Machine-learning estimates, not calculations

compound & symmetry & system & method & binding energy (positive if they attract) (Ca_Ge(-1) + Cr_i(+3) → Ca_Ge–Cr_i(+2)) [eV] \\
\hline
rutile germanium(IV) oxide & P4$_{2}$/mnm & Ca dopant on a Ge site adjacent to the Cr interstitial & ML-predicted HSE06 hybrid DFT & 2.37 \\